Formula; Symmetry; System; Method; Remark; Result
junction between Al₀.₂₅Ga₀.₇₅P₀.₁₈₇₅Sb₀.₈₁₂₅ and Hg₀.₁₂₅Zn₀.₃₇₅Cd₀.₅Se₀.₅₆₂₅Te₀.₄₃₇₅ on a (110) InP substrate; -; -; ML-HSE06 + spin-orbit coupling; this method failed a lab check; ΔEc (Hg₀.₁₂₅Zn₀.₃₇₅Cd₀.₅Se₀.₅₆₂₅Te₀.₄₃₇₅ relative to Al₀.₂₅Ga₀.₇₅P₀.₁₈₇₅Sb₀.₈₁₂₅) -0.6 eV
AlSnAsO₄; I4₁md; -; ML-DFT-HSE06; -; estimated bandgap 2.7 eV
BaMg₂MnSe₄; Cmcm; -; ML-r²SCAN+rVV10; -; K0 51 GPa
YZnB₅O₁₀; P2₁/c; -; ML-DFT-r2SCAN; -; mh 10 mₑ
AgSeO₄·H₂O; P1̄; -; ML-r²SCAN and HSE06; -; optical permittivity ε_opt 3.4
Cs4LiCu3Ag3F15; Im-3m; -; ML-DFT-r2SCAN; -; heat of formation -2.2 eV/atom
ordered In₂Se₁.₅S₁.₅; P6₃/mmc; -; ML-r²SCAN+rVV10; without LO-TO splitting; highest-frequency Γ mode without LO–TO splitting 315 cm-1
monolayer MoSSe (Se side down) on Sn(101); -; -; ML-r²SCAN+rVV10 with HSE06 band edges; this method failed a lab check; electron barrier height 0.9 eV
SrMoSiN4; P1; -; ML-DD-r²SCANH with spin-orbit coupling; -; estimated bandgap 3.5 eV
Zr; P6/mmm; dilute Co impurity; ML-DFT-r2SCAN; -; heat of solution with respect to the pure elemental solute 0.9 eV
InCO₃; P3̄1m; -; ML-DFT-r2SCAN; without LO-TO splitting; highest-frequency Γ mode without LO–TO splitting 1447 cm-1
Ti8RhSi3; P4/nnc; -; ML-DFT-r2SCAN; -; shear modulus of elasticity 79 GPa
La₄PdO₇; C2/m; (1 1 1̄) surface, from the bulk band edges; ML-DFT-r2SCAN; -; VBM depth below vacuum 4.5 eV
Rh5Ir4Al; P4/m; (201) surface; ML-DFT-r2SCAN; -; work function Φ 5.1 eV
glassy Sb₁₀Si₁₃Te₇₇; -; -; an ML model of a learned potential; -; density (d) 5.3 g/cm^3
NaI(100) (Fm3̄m)/AgSbF₆(100) (Ia3̄) stack; -; -; ML-r²SCAN+rVV10 with HSE06 band edges; -; ΔEv (NaI relative to AgSbF₆) 2.2 eV